Output of a DFT surrogate for possibly hypothetical materials:

| Crystal | Space group | Case | Functional | Remark | Result |
|---|---|---|---|---|---|
| cubic La₃AlN | Pm3̄m, #221 | - | ML-r2SCAN meta-GGA | - | phonon-limited resistivity at 300 K 40.9 μΩ cm |
| cubic Er₂MgSe₄ | Fd3̄m, #227 | Er vacancy (V_Er), in the growth that favours it most | ML-r2SCAN+rVV10 with HSE06 band edges | further charges may be stable | formation energy with Fermi level in mid gap 2.58 eV |
| SrSnO3/BiScO3 on PrScO3(001) | - | - | an ML model of a dielectric-dependent hybrid + spin-orbit coupling | this method failed a lab check | electron barrier from the first layer into the second 0.56 eV |
| HgCdTe₂(100) (P4̄m2) [zincblende (110)]/Ca₄As₂O(001) (I4/mmm) junction | - | - | ML-r2SCAN+rVV10 with HSE06 band edges | - | valence offset (film less substrate) 0.06 eV |